Calculated results with some random noise added

Compound & Space group & System & Theory & Result \\
\hline
2H-MoS$_{2}$ & - & complex formed by C substituting for S and a vacant S site & approximate HSE06 hybrid DFT & E$_{b}$ (energy released on pairing) for (C$_\text{S}$-Vac$_\text{S}$)′′ from C$_\text{S}$′ + Vac$_\text{S}$′ 0.46 eV \\
diamond cubic Si & Fd-3m & complex formed by a substitutional Au dopant and a substitutional Ga dopant & approximate HSE06 hybrid DFT & E$_{b}$ (energy released on pairing) for (Au$_\text{Si}$-Ga$_\text{Si}$)′′ from Au$_\text{Si}$′ + Ga$_\text{Si}$′ 0.29 eV \\
alpha-GaN & - & complex formed by C substituting for Ga and C substituting for Ga & approximate HSE06 hybrid DFT & E$_{b}$ (energy released on pairing) for (C$_\text{Ga}$-C$_\text{Ga}$)$^{×}$ from C$_\text{Ga}^{•}$ + C$_\text{Ga}^{•}$ + 2 e⁻ 2.05 eV \\
wurtzite ZnO & P6$_{3}$mc & complex formed by F substituting for O and Ga substituting for Zn & approximate HSE06 hybrid DFT & E$_{b}$ (energy released on pairing) for Fermi level in the middle of the gap -0.95 eV \\